rhombohedral Al2O3(0001) covered by hexagonal Si3N4(10-10), fit 2 | ML-r2SCAN+rVV10 (remark: this method failed a lab check) | W_sep 2.51 J/m²
Pa-3 CuS2(100) on P42/nmc HfO2(001), fit 2 | ML-r2SCAN+rVV10 (remark: this method failed a lab check) | W_sep 0.49 J/m²
rhombohedral SmMgV2HO7 [R-3m] | ML-vdW-DF3-opt2 | ΔHf -2.69 eV atom⁻¹
orthorhombic Cs2NaOsO6(100) surface [Fmm2] | ML-r2SCAN | ionization potential 3.84 eV
monoclinic V2O5(001) covered by C15 HfMo2(110) | ML-r2SCAN+rVV10 (remark: this method failed a lab check) | W_sep 4.39 J/m²
Hf3TcGa2 [P4mm] | ML-r2SCAN | modulus of rigidity (G) 69 GPa
triclinic Ga27As25N2 [P1] | ML-r2SCAN | hole effective mass mh* 0.45 m0
orthorhombic AuCdFeTe3(011) surface [C2221] | ML-r2SCAN | ionization potential 5.25 eV